Approximate values from a learned model for materials that may not exist (not calculations):

[ML-r2SCAN+rVV10] Ag2GeTe3 (space group Imm2), Ag and Ge on each other's sites, charge: 0: close anti-site pair energy = 0.9 eV
[ML-DFT-r2SCAN] BaCaCu10 (space group Pmmm, orthorhombic), Ca and Cu on each other's sites, charge: 0: close anti-site pair energy = 1.9 eV
[ML-DFT-r2SCAN] Y2CuAu4Al3 (space group P-4m2, tetragonal), Y and Au on each other's sites, charge: 0: close anti-site pair energy = 2.6 eV
[ML-DFT-r2SCAN] B3LaHo2O8 (space group Amm2, orthorhombic), La and B on each other's sites, charge: 0: close anti-site pair energy = 5.8 eV
[ML-DFT-r2SCAN] V2Ru3In (space group P4/mmm, tetragonal), Ru and V on each other's sites, charge: 0: close anti-site pair energy = 0.5 eV
[ML-DFT-r2SCAN] Ag6SiO4(TeO4) (space group I4_1/amd, tetragonal), Ag and Si on each other's sites, charge: 0: close anti-site pair energy = 5.4 eV
[ML-DFT-r2SCAN] AuInTe4 (space group C2/m, monoclinic), Te and Au on each other's sites, charge: 0: close anti-site pair energy = 0.6 eV
[ML-DFT-r2SCAN] Cr3GaB8W4 (space group Amm2, orthorhombic), Cr and W on each other's sites, charge: 0: close anti-site pair energy = 0.0 eV
[ML-DFT-r2SCAN] TiPt2 (space group I4/mmm, tetragonal), Pt and Ti on each other's sites, charge: 0: close anti-site pair energy = 2.0 eV
[ML-DFT-r2SCAN] Ti4GaSi7 (space group I-4m2, tetragonal), Si and Ti on each other's sites, charge: 0: close anti-site pair energy = 3.2 eV
[ML-DFT-r2SCAN] SrIrO3 (space group Cmcm, orthorhombic), Sr and Ir on each other's sites, charge: 0: close anti-site pair energy = 5.3 eV
[ML-DFT-r2SCAN] LiPmSmSc (space group P4mm, tetragonal), Pm and Sm on each other's sites, charge: 0: close anti-site pair energy = -0.1 eV
[ML-DFT-r2SCAN] iron mononitride (space group F-43m, cubic), Fe and N on each other's sites, charge: 0: close anti-site pair energy = 7.8 eV
[ML-r2SCAN+rVV10] SnGeIrSe3 (space group Pc, monoclinic), Se and Sn on each other's sites, charge: 0: close anti-site pair energy = 2.5 eV
[ML-DFT-r2SCAN] Ba3Ge4 (space group Cmmm, orthorhombic), Ge and Ba on each other's sites, charge: 0: close anti-site pair energy = 3.3 eV
[ML-DFT-r2SCAN] Sc2TaS6 (space group R-3), Sc and S on each other's sites, charge: 0: close anti-site pair energy = 3.0 eV
[ML-DFT-r2SCAN] pyrochlore yttrium ruthenate, Y and Ru on each other's sites, charge: 0: close anti-site pair energy = 2.9 eV
[ML-DFT-r2SCAN] Zr3SnC (space group Cmcm, orthorhombic), Sn and Zr on each other's sites, charge: 0: close anti-site pair energy = 4.5 eV
[ML-DFT-r2SCAN] ScIrSe (space group P213), Sc and Ir on each other's sites, charge: 0: close anti-site pair energy = 3.3 eV
[ML-DFT-r2SCAN] SrAu (space group Cmcm, orthorhombic), Au and Sr on each other's sites, charge: 0: close anti-site pair energy = 3.5 eV
[ML-DFT-r2SCAN] LaIrTi (space group P-62m, hexagonal), Ti and La on each other's sites, charge: 0: close anti-site pair energy = 1.5 eV
[ML-DFT-r2SCAN] Mg2Hg7 (space group P-3m1, trigonal), Hg and Mg on each other's sites, charge: 0: close anti-site pair energy = 0.2 eV
[ML-DFT-r2SCAN] SmAuIn (space group P-62m), Sm and Au on each other's sites, charge: 0: close anti-site pair energy = 2.9 eV
[ML-DFT-r2SCAN] Ca6Re6Ag9Pd4 (space group Immm), Re and Ag on each other's sites, charge: 0: close anti-site pair energy = 1.6 eV